crystal; symmetry; functional; result
rhombohedral Ta2Pt3Ge; No. 166; ML-r2SCAN meta-GGA; interband contribution to ε_2 at 3 eV 18
triclinic Ag4At2BrCl; No. 1; ML-r2SCAN+SOC; valence-band spin-splitting constant 0.316 eV Å
Ba2V3O8(OH); P21/m; ML-r2SCAN+U and HSE06; refractive index 1.9
trigonal Cs2Rb2Li4SiGeS8; No. 147; ML-r2SCAN+rVV10 and r2SCAN; absolute infrared intensity of the most intense band 1245 km/mol
Tl(0001) on an Al-ended Ta2AlC(0001) substrate; -; ML-r2SCAN+rVV10; equilibrium interfacial distance d_0 2.6 Å
monoclinic Ca2Ag2USe6; No. 12; ML-r2SCAN+rVV10 shifted to the HSE06 gap; birefringence Δn at 589 nm 0.6
orthorhombic Ba2GaB3; No. 69; ML-r2SCAN meta-GGA; 400–700 nm absorption cross section per volume of a sphere in water in the small-particle limit 21 μm²/μm³
monoclinic Pr2Pd6Sb; No. 12; ML-r2SCAN meta-GGA; Young's modulus 87 GPa